Estimates, from a fitted model

# ML-estimated thermal conductivity [W/(m K)]; ML-estimated volume per atom [Å³]
BaSnGa2S6 | 0.91 24.4
Tb3Ge3Te2Pd6W | 7.4 18.89
Ge2O | 9.3 18.06
Fe2As0.3Sb0.7 | 5.3 14.68
Mg2B4GeC5 | 15.3 9.75
Ba0.8K0.2O2 | 1.25 16.68
Gd4SmTi4O15Br | 1.55 12.74
Al0.58In0.42As | 7.3 24.6
V2Bi9O18Cl | 0.87 15.79
Ta2PtS6 | 14.9 19.25
Mg3Sb0.4826As0.0149Bi1.4925Te0.01 | 1.14 27.3
Li2LuSbF8 | 1.19 12.74
CsSnO | 1.85 29.7
cubic Mg4IrH [F-43m] | 24.1 16.24
TbSbPt | 3.00 23.3
LuTaS4 | 2.25 21.9
Rb3La2H9 | 2.55 19.11
Cd2Sn | 37.8 25.5
BrCl0.85F0.15 | 0.79 30.0
VCu2N4 | 4.99 11.87
La2Te2SO6 | 1.70 17.25
Mg0.005Mn0.97Al0.002Fe0.018CO3 | 4.55 10.29
tetragonal MgSnAs2 [I-42d] | 5.5 27.1
monoclinic NaTl3S2 [P21/c] | 0.65 26.8